| crystal | symmetry | case | functional | remark | result |
|---|---|---|---|---|---|
| EuGa2Se4O12 | P2/m | at T = 300 K | ML-r²SCAN | - | lattice thermal conductivity κ_pure of isotopically pure material 2.53 W m-1 K-1 |
| interface between MnW and a-ZrO2 | - | - | ML-r²SCAN | a learned potential made the glass; this method failed a lab check | EWF 4.11 eV |
| Tl2BaMo2O8 | R-3m | - | ML-HSE | - | predicted band gap 4.72 eV |
| a-TeWOx (Te:W = 83:17) | - | - | ML-r2SCAN+rVV10 | a learned potential made the glass | gravimetric density 5.85 g cm⁻³ |
| RhBa2KH8 | P-3m1 | (0001) slab, from the bulk band edges | ML-HSE | - | ionization energy 3.96 eV |
| CuAu(101)/YTaO4(010) | - | - | ML-r2SCAN+rVV10 with HSE06 band edges | - | barrier height ΦBn 1.46 eV |
| Ba0.5Sr0.5Zr0.75Ti0.25O3/YScxLu1−xO3 (x = 0.5) interface grown on Ba0.5Sr0.5Zr0.75Ti0.25O3(001) | - | - | an ML model of a dielectric-dependent hybrid with spin–orbit coupling | this method failed a lab check | ΔEv (Ba0.5Sr0.5Zr0.75Ti0.25O3 relative to YSc0.5Lu0.5O3) -0.48 eV |
| amorphous lanthanum silicon aluminum oxide (La0.53Si0.27Al0.2O1.635) | - | - | ML-r²SCAN | a learned potential made the glass | formation energy -3.44 eV atom⁻¹ |
| V4FeRu5 | P4/mmm | - | ML-r²SCAN | - | plasma frequency 3.99 eV |
| PbAg2Bi2 | P4/nmm | - | ML-r²SCAN | - | formation energy per atom 0.09 eV atom⁻¹ |
| BeHg2S3 | Imm2 | - | ML-r2SCAN and r2SCAN+rVV10 | - | optical permittivity ε_opt 7.50 |
| HgF2(110)/Bi2In4S9(100) junction | - | - | ML-r2SCAN+rVV10 with HSE06 band edges | - | ΔEv (HgF2 relative to Bi2In4S9) -1.67 eV |
| Si | Fd-3m | P on a lattice site (P(Si)) | ML-r2SCAN with HSE06 band edges | further charges may be stable | transition level ε(+/0) measured from the VBM 1.10 eV |
| amorphous Te-As-Sb-Se (38 at.% As, 19 at.% Sb and 4 at.% Se, balance Te) | - | - | an ML model of a learned potential | - | specific mass 5.52 g cm⁻³ |
| Sb | Cmc21 | - | ML-HSEsol | without LO-TO splitting | highest optical phonon frequency at Γ 173 cm⁻¹ |
| Pt2Si(101)/SnO2(110) | - | - | ML-r2SCAN+rVV10 | this method failed a lab check | ideal work of separation 1.31 J m⁻² |
| Fe(110)/SrO(110) | - | - | ML-r2SCAN+rVV10 with HSE06 band edges | - | barrier height ΦBn 1.22 eV |
| Ta14In4C9S3 | Cmcm | - | ML-HSE | - | predicted band gap 0.00 eV |
| WO2Cl2 | Pmc21 | Cd substituting for Cl (Cd(Cl)) | ML-HSE | further charges may be stable | transition level ε(0/-) measured from the VBM 3.19 eV |
| ZnCu2GeTe2Se2 | C2 | Sc substituting for Cu (Sc(Cu)) | ML-HSE | further charges may be stable | transition level ε(+/0) measured from the VBM 0.62 eV |
| Sn3GeS4 | R3m | - | ML-r2SCAN+rVV10 | - | mean κ_lat at 300 K with no phonon–isotope scattering (r2SCAN phonon BTE) 1.82 W m-1 K-1 |
| MgIr6Pd3W9 | Pccn | (100) surface | ML-GGA-PBEsol | - | specific surface energy 2.55 J m⁻² |
| a-TiO1.45N0.36/AlGaAs2 heterojunction | - | - | ML-r2SCAN with hybrid band edges | a learned potential made the glass; this method failed a lab check | ΔEc (Ti1O1.45N0.36 relative to AlGaAs2) -0.34 eV |
| GdTl7ZnGe2 | P63/mmc | - | ML-HSE | - | predicted band gap 0.00 eV |
| Pd(001)/Pd2Si(11−21) | - | - | ML-r2SCAN+rVV10 | this method failed a lab check | ideal work of separation 3.72 J m⁻² |
| Ta4Zn3MgO14 | C2/m | (001) slab | ML-r²SCAN | - | specific surface energy 1.00 J m⁻² |
| YCl3 | Pnma | neutral Cl vacancy (V(Cl)), Cl-rich | ML-r²SCAN | - | E_form 4.45 eV |
| CsSiTe3 (2L) | - | - | ML-r2SCAN+rVV10 | this method failed a lab check | W_sep 0.262 J m⁻² |
| Np2NaRb3Se6 | C2/m | N substituting for Rb (N(Rb)) | ML-r2SCAN with HSE06 band edges | further charges may be stable | transition level ε(0/-) measured from the VBM 1.50 eV |
| TaBe3As3O | Pnma | (011) slab, from the bulk band edges | ML-r2SCAN+rVV10 | - | ionization energy 5.10 eV |
| Al | - | dilute Se solute | ML-r²SCAN | - | E_sol relative to the pure solute element 1.04 eV |
| Pt4Cu5Al2La | Pmmn | - | ML-r²SCAN | - | plasma frequency 4.20 eV |